Properties predicted by machine learning.

- CoSi/InAlAs₂(001): ML-r²SCAN interfacial energy σ 1.81 J/m2
- RhPb₂/CdTe(001): ML-r²SCAN interfacial energy σ 0.39 J/m2
- W/α-Ga₂O₃(112̄0): ML-r²SCAN interfacial energy σ -0.22 J/m2
- Er₅Si₃/O-terminated diamond(111): ML-r²SCAN interfacial energy σ -6.19 J/m2
- VNi₃/CdSe(0001̄): ML-r²SCAN interfacial energy σ 1.00 J/m2
- TaV₂/AlSb(001): ML-r²SCAN interfacial energy σ 0.68 J/m2
- Ni₃Si/4H-SiC(0001̄): ML-r²SCAN interfacial energy σ 1.51 J/m2
- ScNi₂Ga/AlGaAs₂(001): ML-r²SCAN interfacial energy σ 0.19 J/m2